Estimates from a network trained on simulations for real and hypothetical materials:

[ML-r2SCAN+rVV10] Ca3Al2P4 (P4/ncc): effective mass (holes) = 0.63 m₀
[ML-r2SCAN+U] tetragonal Li9V21O40 (I-4): ΔHf = -2.51 eV per atom
[ML-r2SCAN+U] monoclinic As2Ti4O9 (Cc) (remark: without LO-TO splitting): maximum zone-center phonon frequency (no LO-TO splitting) = 862 cm-1
[ML-DFT (r2SCAN)] orthorhombic Mo2O (Pnma), (013) face: workfunction = 4.30 eV
[ML-r2SCAN+rVV10] trigonal PdCu2Be3 (P-3m1): ΔHf = -0.26 eV per atom
[ML-DFT (r2SCAN)] Os on top of CdZnTe2 (110): energy per unit interface area = 2.10 J/m2
[ML-DFT (r2SCAN)] crystalline WSrN2/a-ZrO2 interface (remark: a learned potential made the glass; this method failed a lab check): effective work function = 3.58 eV
[ML-DFT (r2SCAN)] tetragonal ScTi2Ir2 (I4/mmm): ΔHf = -0.85 eV per atom
[ML-DFT (r2SCAN)] hexagonal Zn4In2S7 (P6_3/mmc): ΔHf = -0.79 eV per atom
[ML-DFT (r2SCAN)] MnGe (P213) (remark: without LO-TO splitting): maximum zone-center phonon frequency (no LO-TO splitting) = 274 cm-1
[ML-r2SCAN+rVV10] orthorhombic calcium phosphide (Ca3P2) (Pnma), T/K = 300: isotopically pure lattice thermal conductivity = 3.02 W m-1 K-1
[ML-r2SCAN and r2SCAN+rVV10] monoclinic Ba2Ag2ZrSe5 (C2/m): εs = 37.7
[ML-r2SCAN+rVV10 with HSE06 band edges] SrAs (10-10) (P-62m) contacted by Rh2P (111) (Fm-3m) (remark: this method failed a lab check): Ec − EF at the interface = 0.09 eV
[ML-DFT (r2SCAN)] monoclinic Be4GeP2PbS11 (C2/m), (112) face, from the bulk band edges: E_vac − E_VBM = 6.28 eV
[ML-HSE06 + spin-orbit coupling] InAlAs (In content 43.75%)/In0.625Al0.125Ga0.25As heterojunction, strained to GaSb (001) (remark: this method failed a lab check): barrier height for electrons going from In0.4375Al0.5625As to In0.625Al0.125Ga0.25As = -0.51 eV
[ML-r2SCAN and HSE06] La4MnOSe6 (P63mc): high-frequency dielectric constant = 7.13
[ML-HSE06 + spin-orbit coupling] InAlN (In content 12.5%)/InAlN (In content 31.25%) heterojunction, strained to GaN (0001) (remark: this method failed a lab check): barrier height for holes going from In0.125Al0.875N to In0.3125Al0.6875N = -0.44 eV
[ML-hybrid DFT (HSE06)] amorphous As17Te68Se15 (remark: a learned potential made the glass): estimated electronic band gap ignoring tail states = 1.29 eV
[ML-r2SCAN with hybrid band edges] a-Al0.9Hf0.1O1.55 on top of single-layer WSe2 (remark: a learned potential made the glass; this method failed a lab check): electron injection barrier = 1.43 eV
[ML-r2SCAN+rVV10] Ca2P2Se6 (Cmc21): bulk modulus B = 23.1 GPa
[ML-DFT (r2SCAN)] amorphous Si0.7Mg0.16Sc0.14O1.541N0.152 (remark: a learned potential made the glass): estimated bandgap energy with band tails included = 3.72 eV
[ML-DFT (r2SCAN)] Sc2Mo3 (I4/mmm): ΔHf = 0.06 eV per atom
[ML-r2SCAN+rVV10] orthorhombic lanthanum vanadate (LaVO4) (Cmcm): estimated E_gap = 3.81 eV
[ML-hybrid DFT (HSE06)] orthorhombic MgAl2Se4 (Pnma): estimated E_gap = 3.08 eV